Surrogate-model predictions

We ran ML-predicted HSE06 hybrid DFT on migration of the Te interstitial in bixbyite yttrium(III) oxide (space group Ia$\bar{3}$, No. 206) (2+ charge state) and found that its migration barrier is 1.57 eV.

When migration of the S interstitial in rhombohedral lanthanum aluminum oxide (space group R$\bar{3}$c, No. 167) (2- charge state) is calculated with estimated HSE06 hybrid DFT, the migration barrier is 1.21 eV.

When migration of the W interstitial in β-gallia (space group C2/m, No. 12) (1+ charge state) is calculated with ML-r2SCAN meta-GGA, the migration barrier is 0.94 eV.

When migration of the Lu interstitial in zinc-blende boron nitride (space group F$\bar{4}$3m, No. 216) (1+ charge state) is calculated with surrogate r2SCAN meta-GGA, the migration barrier is 2.14 eV.

When migration of the Cr interstitial in monoclinic zirconium oxide (space group P2$_{1}$/c, No. 14) (4+ charge state) is calculated with surrogate r2SCAN meta-GGA, the migration barrier is 2.22 eV.

We ran ML-r2SCAN meta-GGA on C-vacancy-assisted migration of C-site N in 4H-silicon carbide (space group P6$_{3}$mc, No. 186) (2- charge state) and found that its migration barrier is 3.73 eV.

We ran estimated r2SCAN meta-GGA on Si-vacancy-assisted migration of Si-site In in fluorite-type cobalt disilicide (space group Fm$\bar{3}$m, No. 225) and found that its migration barrier is 2.22 eV.

When Ti migration by the interstitial mechanism in SnO (space group P4/nmm) (tetragonal, charge +1) is calculated with estimated HSE06 hybrid DFT, the migration barrier is 1.12 eV.

When migration of the Cr interstitial in corundum aluminium oxide (space group R$\bar{3}$c, No. 167) (1+ charge state) is calculated with ML-estimated HSE06 hybrid DFT, the migration barrier is 3.19 eV.

When Be-vacancy-assisted migration of Be-site Ga in wurtzite beryllia (space group P6$_{3}$mc, No. 186) (1- charge state) is calculated with ML-estimated r2SCAN meta-GGA, the migration barrier is 2.05 eV.

When W migration by the interstitial mechanism in HfO2 (space group P21/c) (monoclinic, charge +4) is calculated with ML-estimated r2SCAN meta-GGA, the migration barrier is 2.68 eV.

When migration of the C interstitial in zircon-type ZrSiO$_{4}$ (space group I4$_{1}$/amd, No. 141) (2+ charge state) is calculated with surrogate HSE06 hybrid DFT, the migration barrier is 1.58 eV.

When migration of the Ru interstitial in diamond-cubic germanium (space group Fd$\bar{3}$m, No. 227) (neutral charge state) is calculated with ML-predicted HSE06 hybrid DFT, the migration barrier is 0.76 eV.

We ran ML-r2SCAN meta-GGA on migration of the C interstitial in rutile germanium oxide (space group P4$_{2}$/mnm, No. 136) (2+ charge state) and found that its migration barrier is 1.73 eV.

We ran ML-estimated r2SCAN meta-GGA on N-vacancy-assisted migration of N-site Te in orthorhombic disilicon dinitride oxide (space group Cmc2$_{1}$, No. 36) (2+ charge state) and found that its migration barrier is 4.48 eV.

When migration of the Co interstitial in cuprite dicopper oxide (space group Pn$\bar{3}$m, No. 224) (2+ charge state) is calculated with estimated r2SCAN meta-GGA, the migration barrier is 0.61 eV.

We ran surrogate r2SCAN meta-GGA on migration of the W interstitial in bixbyite indium sesquioxide (space group Ia$\bar{3}$, No. 206) (2+ charge state) and found that its migration barrier is 1.76 eV.

We ran surrogate r2SCAN meta-GGA on migration of the vanadium interstitial in ordered crystalline IGZO (space group P2/m, No. 10) (5+ charge state) and found that its migration barrier is 1.67 eV.